rhombohedral YMg$_{2}$Ti$_{3}$S$_{8}$(01$\bar{1}$8) surface (space group No. 166) was studied in an ML model of the study of adsorption in HSE06+D4 (starting from r2SCAN's structures), where its HSE06+D4 adsorption energy of oxygen equals -0.84 eV.

A (110)-oriented surface of orthorhombic NbO(AsO$_{4}$) (space group No. 33) was studied in an ML model of the study of adsorption in HSE06+D4 (starting from r2SCAN's structures), where its HSE06+D4 adsorption energy of carbon equals 4.22 eV.

rhombohedral Zr$_{20}$Zn$_{2}$GaCo$_{6}$Pt$_{3}$(11$\bar{2}$0) surface (space group No. 166) was studied in ML-RPBE, where its RPBE ΔE$_{ads}$(*H) equals -0.95 eV.

The (11-21) surface of LaPtAu (space group P-62m) was studied in ML-RPBE, where its OH adsorption energy (RPBE) equals -1.17 eV.